Estimated by a model fitted to DFT

P-6m2 WC(10-10) on Pm-3m BaMoO3(100) by surrogate r2SCAN+rVV10 → ideal work of separation (W_sep) 3.22 J m⁻²
Immm Ti3B4(001)/Pnma Ca3SiO(100) interface by surrogate r2SCAN+rVV10 (remark: this method failed a lab check: work of separation) → ideal work of separation (W_sep) 0.95 J m⁻²
P63mc MgTe(11-20)/Pnma MoO3(100) interface by surrogate r2SCAN+rVV10 → ideal work of separation (W_sep) 0.58 J m⁻²
Fd-3m NdPt2(110)/P21/c La2Si2O7(011) interface by surrogate r2SCAN+rVV10 (remark: this method failed a lab check: work of separation) → ideal work of separation (W_sep) 1.65 J m⁻²
I4/mcm Ta2Si(211) on R-3m RbErO2(10-14) by surrogate r2SCAN+rVV10 (remark: this method failed a lab check: work of separation) → ideal work of separation (W_sep) 1.25 J m⁻²
I-42m V3S(101) on Fm-3m Ir(111) by surrogate r2SCAN+rVV10 → ideal work of separation (W_sep) 4.78 J m⁻²
R-3m PdCoO2(01-12)/Fm-3m Cs2GeF6(111) interface by surrogate r2SCAN+rVV10 (remark: this method failed a lab check: work of separation) → ideal work of separation (W_sep) 0.33 J m⁻²
Pnma SrCaSi(001)/R-3m KTbS2(10-11) interface by surrogate r2SCAN+rVV10 → ideal work of separation (W_sep) 0.9 J m⁻²